* AlS(0001) (P63/mmc) with a trigonal MgO2H2(0001) overlayer: ML-r2SCAN+rVV10 with HSE06 band edges valence offset (film less substrate) 0.56 eV
* hexagonal CaAgP(0001) with a trigonal HfS2(0001) overlayer: ML-r2SCAN+rVV10 with HSE06 band edges valence offset (film less substrate) -1.78 eV
* fluorite CaF2(111) with a cubic HfO2(111) overlayer: ML-r2SCAN+rVV10 with HSE06 band edges valence offset (film less substrate) 2.81 eV
* F-43m AlP(100) on P-421m BaS3(001): ML-r2SCAN+rVV10 with HSE06 band edges valence offset (film less substrate) 0.03 eV
* trigonal Ho2O2Se(0001) with a cubic RbCl(100) overlayer: ML-r2SCAN+rVV10 with HSE06 band edges (remark: 4f levels left out) valence offset (film less substrate) -3.26 eV
* benitoite-type BaTiSi3O9(0001) with a cubic InSb(110) overlayer: ML-r2SCAN+rVV10 with HSE06 band edges valence offset (film less substrate) 3.16 eV
* tetragonal AgGaS2(110) with a rhombohedral NaHoS2(10-14) overlayer: ML-r2SCAN+rVV10 with HSE06 band edges (remark: 4f levels left out) valence offset (film less substrate) -0.65 eV
* rhombohedral InF3(01-12) with a monoclinic BeP2(11-1) overlayer: ML-r2SCAN+rVV10 with HSE06 band edges valence offset (film less substrate) 5.38 eV
* antifluorite Mg2Si(110) with a cubic Ag2O(110) overlayer: ML-r2SCAN+rVV10 with HSE06 band edges valence offset (film less substrate) -1.01 eV
* monoclinic V2O5(001) with a perovskite SrBiO3(011) overlayer: ML-r2SCAN+rVV10 with HSE06 band edges valence offset (film less substrate) 1.97 eV
* wurtz-stannite Cu2HgSiSe4(010) with a rhombohedral Ba3As2O8(0001) overlayer: ML-r2SCAN+rVV10 with HSE06 band edges valence offset (film less substrate) -0.91 eV
* orthorhombic PbBi2S4(001) with a rhombohedral NaYS2(10-14) overlayer: ML-r2SCAN+rVV10 with HSE06 band edges valence offset (film less substrate) -0.42 eV